# Neural-network predictions for possibly hypothetical materials (not simulated directly)

We ran ML-DFT-r2SCAN on VNi₄Pd₂W intermetallic [P-6m2] and found that its bulk elastic modulus is 232 GPa. We ran ML-DFT-r2SCAN on barium rhodium gold oxide (Ba₆RhAu₂O) [P2₁/c] and found that its bulk elastic modulus is 26.9 GPa.